Formula & Symmetry & Functional & ε$_{2}$ at 0.5 eV excluding the intraband (Drude) term \\
\hline
Ni$_{4}$Ru$_{3}$ & I4/mmm, tetragonal & ML-r2SCAN meta-GGA & 179 \\
Sc$_{3}$CoO & P6$_{3}$/mmc, hexagonal & ML-r2SCAN meta-GGA & 36.9 \\
Sr$_{2}$SmReO$_{6}$ & P$\bar{4}$, tetragonal & ML-r2SCAN meta-GGA & 1.07 \\
CrSn$_{3}$Al$_{4}$ & I4/mmm, tetragonal & ML-r2SCAN meta-GGA & 102 \\